Estimated by a model fitted to DFT

* cubic GaAs, Fe on the Ga site paired with O replacing an As atom: estimated HSE06 neutral binding energy 1.49 eV
* zinc-blende CdTe, carbon atom occupying a tellurium site paired with a cadmium atom at an interstitial site: surrogate HSE06 binding energy of the neutral pair 3.77 eV
* 4H-SiC, 1NN complex of a single C interstitial with substitutional Br on the C site: surrogate HSE06 defect-pair binding energy for Br_C(+1) + C_i(0) → Br_C–C_i(+1) 3.13 eV
* rutile GeO2, Ti atom occupying a Ge site next to Zn substituting for Ge: ML-predicted HSE06 binding energy evaluated at the conduction band's bottom 0.2 eV
* MgO (Fm-3m), nearest-neighbour pair of Se on the O sublattice and the Sr_Mg substitutional defect: ML-predicted HSE06 (remark: shallow levels aren't counted) transition level below conduction band (+1/0) 5.24 eV
* Hf0.5Zr0.5O2 in hafnia's polar orthorhombic form, with Hf and Zr in alternate (001) planes, Mg in place of one Hf atom paired with a H_i interstitial: estimated HSE06 (remark: shallow levels aren't counted) CBM-referenced depth of ε(-1/-3) 1.13 eV
* diamond, interstitial Co atom directly beside the Be-on-C substitution: ML-estimated HSE06 (remark: shallow levels aren't counted) (+1/0) level measured from the valence band maximum 0.73 eV
* GaN, Ag atom at an interstitial site with charge +1, wurtzite: ML-predicted HSE06 migration enthalpy 0.68 eV